Surrogate-model predictions

[ML-predicted HSE06 hybrid DFT] theta-aluminum(III) oxide, complex of a C substitutional on O and a Hf substitutional on Al (C_O–Hf_Al) (remark: shallow levels aren't counted): charge-state transition level (5+/4+) referenced to the VBM = 0.68 eV
[estimated HSE06 hybrid DFT] beta-gallium sesquioxide (space group #12), complex of interstitial H and interstitial K (H_i–K_i) (remark: shallow levels aren't counted): charge-state transition level (2+/0) referenced to the VBM = 4.11 eV
[ML-predicted HSE06 hybrid DFT] anatase titanium(IV) oxide (space group #141), complex of a La substitutional on Ti and a Se substitutional on O (La_Ti–Se_O) (remark: shallow levels aren't counted): charge-state transition level (7+/5+) referenced to the VBM = 1.03 eV
[ML-predicted HSE06 hybrid DFT] wurtzite gallium mononitride, complex of a Mo substitutional on Ga and a Re substitutional on Ga (Mo_Ga–Re_Ga) (remark: shallow levels aren't counted): charge-state transition level (4+/3+) referenced to the VBM = 0.56 eV